A fitted model's guesses for real and hypothetical materials:

| Formula | Method | Remark | Barrier height ΦBn [eV] |
|---|---|---|---|
| NiSi2(111)–single-layer GaSe interface | ML-r2SCAN+rVV10 with HSE06 band edges | this method failed a lab check | 1.20 |
| monolayer HfS2 on IrTe2 | ML-r2SCAN+rVV10 with HSE06 band edges | this method failed a lab check | 0.31 |
| Cd(0001)–single-layer BiOCl interface | ML-r2SCAN+rVV10 with HSE06 band edges | this method failed a lab check | -0.36 |
| NiSi2(111)–single-layer PdS2 interface | ML-r2SCAN+rVV10 with HSE06 band edges | this method failed a lab check | 0.69 |
| Rh(111)–single-layer GeSe interface | ML-r2SCAN+rVV10 with HSE06 band edges | this method failed a lab check | 0.79 |
| CoSi2(110)–single-layer BiOI interface | ML-r2SCAN+rVV10 with HSE06 band edges | this method failed a lab check | -0.26 |
| monolayer PdSe2 on As(0001) | ML-r2SCAN+rVV10 with HSE06 band edges | this method failed a lab check | 0.87 |
| Sb(0001)–single-layer BiOBr interface | ML-r2SCAN+rVV10 with HSE06 band edges | this method failed a lab check | -0.19 |
| ZrN(100)–single-layer PdSe2 interface | ML-r2SCAN+rVV10 with HSE06 band edges | this method failed a lab check | 0.93 |
| Tl(10-10)–single-layer WSSe (Se side down) interface | ML-r2SCAN+rVV10 with HSE06 band edges | this method failed a lab check | 0.59 |
| ZrC(100)–single-layer Bi2Te3 interface | ML-r2SCAN+rVV10 with HSE06 band edges | this method failed a lab check | -0.75 |
| Ag(111)–single-layer h-BN interface | ML-r2SCAN+rVV10 with HSE06 band edges | this method failed a lab check | 2.67 |
| monolayer HfSe2 on In(001) | ML-r2SCAN+rVV10 with HSE06 band edges | this method failed a lab check | 0.21 |
| monolayer ZrSe2 on HfTe2 | ML-r2SCAN+rVV10 with HSE06 band edges | this method failed a lab check | 0.23 |
| Tl(10-10)–single-layer HfS2 interface | ML-r2SCAN+rVV10 with HSE06 band edges | this method failed a lab check | 0.24 |
| IrTe2–single-layer TiS3 interface | ML-r2SCAN+rVV10 with HSE06 band edges | this method failed a lab check | 0.50 |